Surrogate-model predictions

Task: estimate the estimated r2SCAN+rVV10 result for C2/m NbAs2 (001) on P4_2/mnm MoO2 (100).
Answer: work of separation 2.1 J/m²

Task: estimate the estimated r2SCAN+rVV10 result for Im-3m V (110) on R-3c NdAlO3 (10-14) (remark: this method failed a lab check: work of separation).
Answer: work of separation 2.7 J/m²

Q: What does estimated r2SCAN+rVV10 give for Pt (001) bonded to KMgF3 (110) (remark: this method failed a lab check: a work of adhesion's change between two substrates)?
A: The work of separation is 0.5 J/m².

Q: What does estimated r2SCAN+rVV10 give for Cmce Ga (111) on Imm2 Cu2SnTe3 (010)?
A: The work of separation is 0.9 J/m².

Task: estimate the estimated r2SCAN+rVV10 result for Pm-3m NiAl (110) on Pa-3 PdAs2 (110).
Answer: work of separation 1.9 J/m²

Q: What does estimated r2SCAN+rVV10 give for Pm-3n Nb3Te (110) on I4_1md NbP (103)?
A: The work of separation is 4.1 J/m².

Q: What does estimated r2SCAN+rVV10 give for Zr(0001) on Al-ended Ti2AlC(0001) (211 MAX structure) (remark: this method has passed no lab check, and failed one on pairs that react)?
A: The work of separation is 3.4 J/m².

Q: What does estimated r2SCAN+rVV10 give for P-62m Pd2Si (11-21) on P-62m Pd2Ge (11-21)?
A: The work of separation is 3.1 J/m².

Q: What does estimated r2SCAN+rVV10 give for TiN (001) bonded to LaAlO3 (10−14) (remark: this method failed a lab check: a work of adhesion's change between two substrates)?
A: The work of separation is 1.3 J/m².

Q: What does estimated r2SCAN+rVV10 give for Immm LiC(101) on Imm2 SrSi6N8(010)?
A: The work of separation is 0.9 J/m².

Task: estimate the estimated r2SCAN+rVV10 result for P6/mmm ScB2 (10-11) on Fm-3m ZrO2 (110) (remark: this method failed a lab check: work of separation).
Answer: work of separation 2 J/m²

Task: estimate the estimated r2SCAN+rVV10 result for Pm-3m RbAu (110) on Pnma MoO3 (100).
Answer: work of separation 0.9 J/m²

Task: estimate the estimated r2SCAN+rVV10 result for I4/mmm Mn2Au(103) on R3m BaTiO3(11-20) (remark: this method failed a lab check: work of separation).
Answer: work of separation 1.4 J/m²

Task: estimate the estimated r2SCAN+rVV10 result for P-6m2 WC (10-10) on Fd-3m NdMg2 (100).
Answer: work of separation 3.3 J/m²

Task: estimate the estimated r2SCAN+rVV10 result for P6_422 TaSi2 (10-10) on Fm-3m Li3Sb (110) (remark: this method failed a lab check: work of separation).
Answer: work of separation 1.8 J/m²

Q: What does estimated r2SCAN+rVV10 give for I4_1md NbAs (001) on R-3c ScBO3 (10-14) (remark: this method failed a lab check: work of separation)?
A: The work of separation is 1.5 J/m².

Task: estimate the estimated r2SCAN+rVV10 result for Pm-3m Ni3Ge (111) on Fm-3m Rh (100).
Answer: work of separation 4.4 J/m²

Q: What does estimated r2SCAN+rVV10 give for R-3m NaInS2 (10-11) on I4/mmm Bi2O2Te (101)?
A: The work of separation is 0.6 J/m².

Task: estimate the estimated r2SCAN+rVV10 result for Pm-3m YZn (111) on R-3c Ti2O3 (0001).
Answer: work of separation 3 J/m²

Task: estimate the estimated r2SCAN+rVV10 result for Pnma Ni2Si (100) on Fm-3m Ca (100).
Answer: work of separation 2.6 J/m²

Task: estimate the estimated r2SCAN+rVV10 result for Pm-3m CuAu3 (110) on P-6m2 TaN (10-11).
Answer: work of separation 3.5 J/m²

Q: What does estimated r2SCAN+rVV10 give for Fm-3m PbS (111) on P6_3mc CdSe (0001)A?
A: The work of separation is 0.5 J/m².

Task: estimate the estimated r2SCAN+rVV10 result for Fm-3m Co2MnSi (110) on Pnma Sn2S3 (101) (remark: this method failed a lab check: work of separation).
Answer: work of separation 1.4 J/m²

Task: estimate the estimated r2SCAN+rVV10 result for Be (0001) bonded to Ta2O5 (110) (remark: this method failed a lab check: a work of adhesion's change between two substrates).
Answer: work of separation 1.1 J/m²